A fitted model's guesses for real and hypothetical materials (not first-principles results)

Formula, Space group, Method, Predicted bandgap energy [eV]
InSb8N9, P63/mmc, ML-r²SCAN, 0.74